# Values estimated by a neural network for real and hypothetical materials (not first-principles results)

Calculations on the Mg (0001)/single-layer ZrS₃ contact with ML-r²SCAN+rVV10 with HSE06 band edges (remark: this method failed a lab check) yield an electron barrier of 0.01 eV.
With ML-r²SCAN+rVV10, we obtain for H₁₉C₁₄BrN₂Cl₄O₅ (P2₁/c, no. 14) an electron effective mass of 9.4 m_e.
Calculations on TlZn₃In₂F₉ (Pmm2, no. 25) with ML-DD-RSH-CAM with spin-orbit coupling yield a predicted band gap of 4.65 eV.
With ML-r²SCAN, we obtain for BaPr₂CoS₅ (P1̄, no. 2) a formation energy of -2.00 eV/atom.